Approximate values from a learned model for known or invented materials (not calculations).

ML-r2SCAN with HSE06 band edges gives TiP on InAlP2(110) (remark: this method failed a lab check) an electron barrier of 1.01 eV.

ML-r2SCAN with HSE06 band edges predicts that a film of VRh on ZnSe(001) (remark: this method failed a lab check) has an electron barrier of 1.23 eV.